Properties predicted by machine learning:

[ML-r2SCAN+rVV10] amorphous Y78B22 oxynitride with 39% N (remark: a learned potential made the glass): mean coordination of the cations = 5.26
[ML-r2SCAN+rVV10] amorphous Zr-doped Nb2O5 (5 cation % Zr) (remark: a learned potential made the glass): mean coordination of the cations = 5.58
[ML-r2SCAN+rVV10] amorphous Te61Co29Ge10 oxide (remark: a learned potential made the glass): mean coordination of the cations = 4.27
[ML-r2SCAN+rVV10] amorphous La/Si-doped Nb2O5 (14 cation % La and 7 cation % Si) (remark: a learned potential made the glass): mean coordination of the cations = 5.72
[ML-r2SCAN+rVV10] amorphous Zn70Sn22Al8 oxide (remark: a learned potential made the glass): mean coordination of the cations = 4.62
[ML-r2SCAN+rVV10] amorphous Si67Ge28Mg5 oxynitride with 26% N (remark: a learned potential made the glass): mean coordination of the cations = 4.07
[ML-r2SCAN+rVV10] amorphous Y51Fe49 oxide (remark: a learned potential made the glass): mean coordination of the cations = 5.71
[ML-r2SCAN+rVV10] amorphous Sn55W21Ca19Co5 oxide (remark: a learned potential made the glass): mean coordination of the cations = 5.73
[ML-r2SCAN+rVV10] a-Si30.3Y4.7Al1.5O50.8N12.7 (remark: a learned potential made the glass): mean coordination of the cations = 4.27
[ML-r2SCAN+rVV10] a-In-Ta-Zr-Te-O (cation ratio In:Ta:Zr:Te = 50:41:5:4) (remark: a learned potential made the glass): mean coordination of the cations = 5.74
[ML-r2SCAN+rVV10] amorphous Pt53Ta42Y5 oxide (remark: a learned potential made the glass): mean coordination of the cations = 5.32
[ML-r2SCAN+rVV10] a-Al36.2Zn7.4O45.7N10.7 (remark: a learned potential made the glass): mean coordination of the cations = 4.31
[ML-r2SCAN+rVV10] a-Si16.8Ta13.1Hf6.6O31.8N31.8 (remark: a learned potential made the glass): mean coordination of the cations = 4.80
[ML-r2SCAN+rVV10] amorphous Ge/Si-doped Al2O3 (15 cation % Ge and 9 cation % Si) (remark: a learned potential made the glass): mean coordination of the cations = 4.59
[ML-r2SCAN+rVV10] amorphous Ti59Sb25Ta16 oxide (remark: a learned potential made the glass): mean coordination of the cations = 5.47
[ML-r2SCAN+rVV10] a-In-Ga-Zn-Sn-O (cation ratio In:Ga:Zn:Sn = 37:30:20:13) (remark: a learned potential made the glass): mean coordination of the cations = 5.10
[ML-r2SCAN+rVV10] a-Hf-Al-Nb-Pb-O (cation ratio Hf:Al:Nb:Pb = 51:25:16:8) (remark: a learned potential made the glass): mean coordination of the cations = 5.83
[ML-r2SCAN+rVV10] amorphous Al49Nb24La17Si10 oxide (remark: a learned potential made the glass): mean coordination of the cations = 5.24
[ML-r2SCAN+rVV10] amorphous Ni oxynitride with 59% N (remark: a learned potential made the glass): mean coordination of the cations = 4.70
[ML-r2SCAN+rVV10] a-Si34.5B5.1Ca3O12.6N44.7 (remark: a learned potential made the glass): mean coordination of the cations = 4.04
[ML-r2SCAN+rVV10] amorphous Si55Ca34Zr11 oxynitride with 5% N (remark: a learned potential made the glass): mean coordination of the cations = 4.95
[ML-r2SCAN+rVV10] amorphous As83Zn12Ge5 oxide (remark: a learned potential made the glass): mean coordination of the cations = 4.32
[ML-r2SCAN+rVV10] amorphous Li48Zn33In19 oxide (remark: a learned potential made the glass): mean coordination of the cations = 4.22
[ML-r2SCAN+rVV10] a-(Ge0.43Zr0.32Si0.25)O2 (remark: a learned potential made the glass): mean coordination of the cations = 4.69
[ML-r2SCAN+rVV10] amorphous Te58Si42 oxide (remark: a learned potential made the glass): mean coordination of the cations = 4.05
[ML-r2SCAN+rVV10] a-W-Si-Al-O (cation ratio W:Si:Al = 57:37:6) (remark: a learned potential made the glass): mean coordination of the cations = 4.59
[ML-r2SCAN+rVV10] a-Ca17.7Al13.1Hf11.4O53.2N4.6 (remark: a learned potential made the glass): mean coordination of the cations = 5.34
[ML-r2SCAN+rVV10] a-Ga-Ge-Ba-Hf-O (cation ratio Ga:Ge:Ba:Hf = 31:26:25:18) (remark: a learned potential made the glass): mean coordination of the cations = 5.43
[ML-r2SCAN+rVV10] amorphous Mg-doped ZrO2 (9 cation % Mg) (remark: a learned potential made the glass): mean coordination of the cations = 6.40
[ML-r2SCAN+rVV10] a-Ca-Sn-Ga-O (cation ratio Ca:Sn:Ga = 58:30:12) (remark: a learned potential made the glass): mean coordination of the cations = 5.55
[ML-r2SCAN+rVV10] amorphous Ti/La-doped Al2O3 (17 cation % Ti and 6 cation % La) (remark: a learned potential made the glass): mean coordination of the cations = 4.95
[ML-r2SCAN+rVV10] amorphous Si79Ca21 oxynitride with 44% N (remark: a learned potential made the glass): mean coordination of the cations = 4.44